Estimates, from a fitted model

# ML-estimated electron effective mass [m₀]; ML-estimated dielectric constant; ML-estimated isotropic shear modulus [GPa]; ML-estimated formation energy [eV per atom]; ML-estimated band gap [electron-volts]
Si0.83Sn0.17: 0.327, 13.2, 52, 0.01, 0.79
Ca3Cd5In2O11: 0.262, 16.0, 53, -2.0, 2.94
bismuth selenochloride: 0.382, 37.4, 13, -0.67, 1.52
CsGa7Te9S2: 0.473, 10.8, 15, -0.66, 1.62
K2FeBrCl4: 12.9, 7.8, 8, -1.6, 2.01
Zn4HgS5: 0.197, 9.8, 28, -0.9, 2.49
Zr0.8V1.2N3.03O0.12: 1.41, 24.5, 80, -1.1, 1.15
Bi3B3Br2O8: 0.70, 19.7, 27, -1.8, 3.16
Sr2Ge3C2: 0.448, 15.0, 33, -0.22, 1.09
ScGaNi2O5: 0.91, 12.4, 80, -2.2, 3.45
CdSc2O4: 0.472, 13.6, 61, -3.2, 4.60
Ca2.94Nd1.06Bi3: 0.391, 22.5, 25, -1.1, 0.18
KCdSb (P6_3/mmc): 0.066, 14.1, 15, -0.44, 0.45
KCaAs (P4/nmm): 0.220, 11.3, 14, -1.0, 1.30
Ba3Cd7GeP8: 0.301, 18.6, 30, -0.59, 1.14
Rb2Ga2Se7: 0.68, 8.4, 10, -0.8, 2.10
Zn0.9Cd0.1Se: 0.139, 9.1, 27, -0.8, 2.52
CaBiAlO4: 0.69, 16.9, 40, -2.6, 3.51
Tl3TaTe4: 0.67, 20.2, 7.2, -0.35, 1.21
Ga3SbSe3: 0.179, 12.6, 24, -0.63, 1.34
CsSe: 0.81, 6.8, 6.5, -1.1, 2.04